ML-r²SCAN with HSE06 band edges gives cadmium at the silver position in orthorhombic silver copper sulfide (AgCuS) in Pnma, no. 62 (remark: further charges may be stable) a transition level above valence band (+1/0) of 1.15 eV.
ML-HSE06 predicts that sulfur at the chlorine position in monoclinic CdC₄N₂H₄Cl₂ in C2/m, no. 12 (remark: further charges may be stable) has a transition level above valence band (+1/0) of 1.61 eV.
ML-DD-RSH-CAM predicts that a sulfur vacancy defect in monoclinic Ba₇La₂ZnSe₉S₂ in P2₁, no. 4 (remark: further charges may be stable) has a transition level above valence band (+1/0) of 2.80 eV.
ML-r²SCAN with HSE06 band edges predicts that dysprosium at the sodium position in triclinic K₅Na₃Mo₄O₁₆ in P1, no. 1 (remark: further charges may be stable; 4f levels left out) has a transition level above valence band (+1/0) of 5.00 eV.
ML-HSE06 gives fluorine at the oxygen position in orthorhombic WSeO₆ in Amm2, no. 38 (remark: further charges may be stable) a transition level above valence band (+1/0) of 2.51 eV.
ML-DD-RSH-CAM gives a sulfur vacancy defect in tetragonal Ag₂CdSiS₄ in I4̄2m, no. 121 (remark: further charges may be stable) a transition level above valence band (+1/0) of 0.92 eV.
ML-DD-RSH-CAM gives antisite phosphorus on the gallium sublattice in cubic ordered In₀.₇₅Ga₀.₂₅P in P4̄3m, no. 215 (remark: further charges may be stable) a transition level above valence band (+1/0) of 1.18 eV.
ML-HSE06 gives silicon at the gallium position in triclinic Ga₂₇As₂₆N in P1, no. 1 (remark: further charges may be stable) a transition level above valence band (+1/0) of 1.08 eV.